Answer: the room-temperature ML-estimated formation enthalpy of Er2YPSb2 is -1.36 eV per atom.
Answer: the room-temperature ML-estimated bulk modulus K of MgBi4O7 (magnesium bismuth oxide) is 62 gigapascals.
Answer: the room-temperature ML-estimated characteristic Debye temperature of the Mo-Co-In compound MoCoIn is 366 K.
Answer: the room-temperature ML-estimated band-gap energy of BaCu2Ge0.44Sn0.56Se4 (P31) is 1.37 eV.
Answer: the room-temperature ML-estimated volume per atom of P6/mmm Fe6B6Pt is 8.97 Å³.
Answer: the room-temperature ML-estimated linear thermal expansion coefficient of TaTiAlC is 8 10⁻⁶/K.
Answer: the room-temperature ML-estimated band-gap energy of Y2GeCdO6 is 4.80 eV.
Answer: the room-temperature ML-estimated band-gap energy of Hf0.11Pt0.89Se2 is 1.61 eV.
Answer: the room-temperature ML-estimated direct gap of TmCa2O5 is 5.24 electron volts.
Answer: the room-temperature ML-estimated resistivity of Ba3Ge2 (barium germanide) is 2600 μΩ cm.
Answer: the room-temperature ML-estimated formation enthalpy of Mn7Sn is 0.02 eV per atom.
Answer: the room-temperature ML-estimated band-gap energy of TiCo0.69Pt0.31O3 (titanium cobalt platinum oxide) is 1.94 eV.